Estimates, from a fitted model

Table. ML-estimated highest optical mode frequency [cm⁻¹].
Zn2PHS5: 1600
CoScGaO4: 700
HgS2Cl: 430
Mo3Ag3RbSe8: 310
NiZr(GeO3)3: 900
Bi2ZnSe4: 190
Nd2SeO6: 820
Cu5Yb2Li2Ge6O21: 870
Sm2CuWO7: 820
CsTaMoO6: 1000
Sr10Ca3H2O14: 910
S6Cl2O11: 1200
Y3O: 320
Y3V3Ba4Si6O28: 1100
nickel pernitride: 1100
CrRbP4O12: 1300